Surrogate-model predictions

{"compound": "SiC", "space_group": "P63mc", "system": "oxygen migration by the vacancy mechanism, 4H, on Si's site, paired with a vacancy of Si, charge -1", "method": "surrogate r2SCAN", "energy barrier for diffusion (excluding formation) [eV]": 6.49}
{"compound": "α-Al2O3", "system": "Zr occupying one Al site immediately neighbouring Sn occupying one Al site", "method": "surrogate HSE06", "complex binding energy, Sn_Al(-1) + Zr_Al(-1) → Sn_Al–Zr_Al(-2) [eV]": 1.04}
{"compound": "α-quartz SiO2", "system": "Ca in place of one Si atom next to substitutional Mg on the Si sublattice", "method": "ML-estimated HSE06", "binding energy (positive if they attract) (Ca_Si(0) + Mg_Si(-1) → Ca_Si–Mg_Si(-1)) [eV]": 3.08}
{"compound": "hafnon (HfSiO4)", "system": "N_i defect in the first coordination shell of the Cd_Si substitutional defect", "method": "ML-estimated HSE06", "binding energy at E_F = the valence band's top [eV]": 0.61}
{"compound": "β-Si3N4", "system": "extra, interstitial O atom beside an extra, interstitial C atom", "method": "ML-predicted HSE06", "binding energy with the Fermi level at the valence band's top [eV]": 1.83}
{"compound": "CdTe", "system": "Sb(i)(-1), zinc-blende", "method": "ML-estimated HSE06", "hopping barrier for long-range diffusion [eV]": 0.73}
{"compound": "wurtzite ZnO", "space_group": "P63mc", "system": "Al at a site normally held by Zn as a nearest neighbour of Zn at an interstitial site", "method": "surrogate HSE06", "equilibrium binding energy at the valence band's top [eV]": -1.08}
{"compound": "TiO2", "space_group": "P42/mnm", "system": "Be_Ti bound to a nearest-neighbour Ti vacancy in charge state -6, rutile", "method": "estimated r2SCAN", "migration enthalpy [eV]": 1.34}
{"compound": "TaN", "space_group": "P-6m2", "system": "N-site Mg with an adjacent N vacancy, WC-type", "method": "estimated r2SCAN", "hopping barrier for long-range diffusion [eV]": 4.47}
{"compound": "wurtzite GaN", "system": "nearest-neighbor pair of a Ti_Ga substitution and C replacing a Ga atom", "method": "ML-predicted HSE06", "remark": "shallow levels aren't counted", "+1/0 thermodynamic level (from VBM) [eV]": 2.99}
{"compound": "silicon", "system": "Hf_Si-V_Si pair with charge 0", "method": "surrogate r2SCAN", "migration enthalpy [eV]": 2.29}
{"compound": "HfZrO4", "space_group": "Pc", "system": "substitutional P on the O site in the first coordination shell of the F_O substitutional defect, an ordered alloy", "method": "estimated HSE06", "remark": "shallow levels aren't counted", "+2/0 thermodynamic level (from VBM) [eV]": 2.5}
{"compound": "diamond", "system": "S at a site normally held by C and In occupying one C site side by side", "method": "ML-estimated HSE06", "binding energy at E_F = the valence band's top [eV]": 1.06}
{"compound": "La2O3", "system": "0 state of Te_i, hexagonal", "method": "ML-predicted r2SCAN", "migration enthalpy [eV]": 0.73}
{"compound": "α-quartz GeO2", "system": "complex of a lanthanum atom occupying a germanium site and titanium substituting for germanium", "method": "surrogate HSE06", "remark": "shallow levels aren't counted", "transition level above valence band (+2/+1) [eV]": 0.51}
{"compound": "crystalline InGaZnO4, with Ga and Zn ordered in rows", "system": "Al on In's site next to a vacancy of Ga", "method": "ML-HSE06", "remark": "shallow levels aren't counted", "ε(0/-2) above the valence band maximum [eV]": 1.66}
{"compound": "wurtzite AlN", "system": "nearest-neighbour configuration of a single N interstitial and an empty Al lattice site", "method": "ML-predicted HSE06", "remark": "shallow levels aren't counted", "+1/0 charge-state transition energy above the VBM [eV]": 1.67}
{"compound": "litharge-type SnO", "system": "Fe on Sn's site next to Ga on Sn's site", "method": "estimated HSE06", "complex binding energy for total charge -1 [eV]": 0.06}
{"compound": "CuAu-I ordered InGaAs2", "system": "complex of one Sc atom in place of a host In atom and the Li-on-In substitution at nearest-neighbour separation, an ordered alloy", "method": "ML-estimated HSE06", "binding energy (positive if they attract) (Li_In(0) + Sc_In(0) → Li_In–Sc_In(0)) [eV]": 0.01}
{"compound": "Ti", "system": "As_Ti with a neighbouring V_Ti, hcp", "method": "ML-r2SCAN", "rate-limiting migration barrier [eV]": 0.96}
{"compound": "monoclinic HfO2", "space_group": "P21/c", "system": "complex of a Hf atom at an interstitial site and an extra, interstitial N atom", "method": "estimated HSE06", "remark": "shallow levels aren't counted", "transition level above valence band (+1/0) [eV]": 3.99}
{"compound": "zinc-blende BN", "system": "complex of a Ge_B substitution and a V_N vacancy", "method": "surrogate HSE06", "remark": "shallow levels aren't counted", "transition level for +1/0 relative to the VBM [eV]": 2.98}
{"compound": "Ge-I", "system": "substitutional selenium on the germanium sublattice paired with a H_i interstitial", "method": "ML-estimated HSE06", "pair binding energy (Se_Ge(+2) + H_i(-1) → Se_Ge–H_i(+1)) [eV]": 1.39}
{"compound": "monoclinic ZrO2", "system": "nearest-neighbor pair of Si substituting for Zr and substitutional Be on the Zr sublattice", "method": "ML-HSE06", "binding energy of the neutral pair [eV]": 1.12}
{"compound": "zinc-blende SiGe", "system": "P_Si-K_i complex, an ordered alloy", "method": "surrogate HSE06", "binding energy for E_F pinned at the conduction band's bottom [eV]": 0.17}
{"compound": "bixbyite In2O3", "system": "nearest-neighbour pair of one S atom in place of a host O atom and an interstitial Co atom", "method": "surrogate HSE06", "fixed-charge binding energy for S_O(0) + Co_i(+2) → S_O–Co_i(+2) [eV]": 0.09}
{"compound": "beta-Ga2O3", "space_group": "C2/m", "system": "complex of N substituting for O and Sn substituting for Ga", "method": "estimated HSE06", "pair binding energy for a Fermi level at the host's own trapped hole's level [eV]": -2.04}
{"compound": "zinc-blende GaAs", "system": "one F atom in an interstitial position as a nearest neighbour of a vacancy on the Ga sublattice", "method": "ML-HSE06", "binding energy at E_F = the valence band's top [eV]": 1.27}
{"compound": "tungstenite (WS2)", "space_group": "P63/mmc", "system": "O on S's site next to Y on W's site", "method": "ML-predicted HSE06", "charge-neutral pair binding energy [eV]": 0.94}
{"compound": "MgO", "system": "Y_Mg bound to a nearest-neighbour Mg vacancy carrying total charge -1, rock-salt", "method": "ML-estimated r2SCAN", "migration energy [eV]": 2.85}
{"compound": "zinc-blende BAs", "system": "1NN complex of substitutional Zr on the B site with the Cu interstitial", "method": "surrogate HSE06", "complex binding energy with E_F at the conduction band's bottom [eV]": 1.05}
{"compound": "cubic ZnTe", "system": "nitrogen in place of one tellurium atom beside fluorine at a tellurium site", "method": "ML-HSE06", "binding energy for F_Te(-1) + N_Te(-1) → F_Te–N_Te(-2) [eV]": 0.02}